At the ML-r2SCAN+rVV10 level, Ba2Pd2Sb (C2/c) shows a ρ × λ (worst axis) of 69 ×10⁻¹⁶ Ω m². According to ML-r2SCAN, P3Co2Mg (P4/mmm, tetragonal) has a ρ × λ (worst axis) of 25 ×10⁻¹⁶ Ω m². At the ML-r2SCAN level, MnFe2NiAl4 (P4mm, tetragonal) shows a ρ × λ (worst axis) of 26 ×10⁻¹⁶ Ω m². According to ML-r2SCAN, Fe2CoRh (Cmcm, orthorhombic) has a ρ × λ (worst axis) of 13 ×10⁻¹⁶ Ω m². At the ML-r2SCAN level, Y2Ni13Pd2Pt3 (P-1) shows a ρ × λ (worst axis) of 17 ×10⁻¹⁶ Ω m². At the ML-r2SCAN level, Y7In2Ru2PtW2 (P1, triclinic) shows a ρ × λ (worst axis) of 39 ×10⁻¹⁶ Ω m². At the ML-r2SCAN level, Sn11Si18As3 (I4mm, tetragonal) shows a ρ × λ (worst axis) of 187 ×10⁻¹⁶ Ω m². At the ML-r2SCAN level, CaYPd2Al2 (P-3m1, trigonal) shows a ρ × λ (worst axis) of 18 ×10⁻¹⁶ Ω m². At the ML-r2SCAN level, BaPt2Sb2 (P4/nmm, tetragonal) shows a ρ × λ (worst axis) of 54 ×10⁻¹⁶ Ω m². At the ML-r2SCAN level, LaRu2GeO (Cmcm) shows a ρ × λ (worst axis) of 39 ×10⁻¹⁶ Ω m². According to ML-r2SCAN, Pd3ZnAu2 (P-3m1, trigonal) has a ρ × λ (worst axis) of 16 ×10⁻¹⁶ Ω m². At the ML-r2SCAN level, Ta6Ti4Si2B12C (P-6m2) shows a ρ × λ (worst axis) of 27 ×10⁻¹⁶ Ω m². According to ML-r2SCAN+rVV10, ZrPSe (P4/nmm, tetragonal) has a ρ × λ (worst axis) of 165 ×10⁻¹⁶ Ω m². According to ML-r2SCAN, Sr2MgFe2 (Immm, orthorhombic) has a ρ × λ (worst axis) of 65 ×10⁻¹⁶ Ω m². At the ML-r2SCAN level, Ti2Fe3SiNi14 (Cmmm, orthorhombic) shows a ρ × λ (worst axis) of 32 ×10⁻¹⁶ Ω m². According to ML-r2SCAN, Sc4Ni2Ti (R-3m) has a ρ × λ (worst axis) of 28 ×10⁻¹⁶ Ω m².